compound; space group; theory; magnetic moment [Bohr magnetons per atom]
Mn3Rh2Sb3; Imm2; ML-r²SCAN; 1.299
TiZn2Ni3B2WO13; Cc; ML-r2SCANh; 0.000
Pt3IrS8; R-3m; ML-r2SCAN+rVV10; 0.002
Mg3PN; R-3c; ML-r²SCAN; 0.000